Please note that all values here are machine-learned estimates of the indicated method's results, not actual calculations or measurements. Some random noise has been added.

For the complex formed by a S vacancy and the W interstitial (V_S–W_i) in zinc-blende ZnS (F-43m, #216), the E_bind (positive = bound) for neutral defects at the ML-predicted HSE06 level of theory is about 2.88 eV.
This section concerns an extra gold atom between lattice sites at an interface site in the tungsten monoboride/silicon (110) stack (remark: an idealized interface), whose best-site segregation energy (interface minus semiconductor interior) in ML-predicted r2SCAN is about -2.9 eV.
For rhodium silicide (001) coated with tungsten (110), with 0.83 ML of sulfur at the boundary (remark: not checked against measurements), the relaxed work of separation (impurity left on the energetically preferred surface) at the ML-predicted r2SCAN level of theory is about 0.59 J/m2.
The ML-predicted HSE06 number for the E_bind (neutral defects, isolated defects minus complex) of P on B's site next to interstitial C in BN (F-43m) is 2.5 eV.
We report the ML-predicted r2SCAN work of separation for the chromium (110)/lead tungstate (101) stack with an amount of carbon equivalent to 3/4 ML between the layers (remark: not checked against measurements) as 0.2 J/m2.
According to ML-predicted HSE06, the complex binding energy (energy released on pairing) for neutral defects for interstitial B next to interstitial N in diamond-cubic Ge (Fd-3m) equals about 3.36 eV.
The ML-predicted HSE06 data give the binding energy Eb (positive = bound) for neutral pair from neutral constituents for F at an interstitial site paired with Fe at an interstitial site (F_i–Fe_i) in diamond cubic Si as about 0.6 eV.
